HfPtSe₄ (space group C222, no. 21) / ML-r²SCAN / r2SCAN-calculated gap in the absence of spin-orbit effects: 0.4 eV
MnZn6Ga2Pt2 (space group C2) / ML-r²SCAN / transverse speed of sound: 2.0 km s⁻¹
Rb₃NbS₄ (space group Pnma, no. 62) / ML-r2SCAN+rVV10 / elastic constant C66: 10 GPa
ScTa₂VB₄C₂ (space group Cm, no. 8) / ML-r²SCAN / unscreened Drude plasma frequency ħω_p: 3.5 eV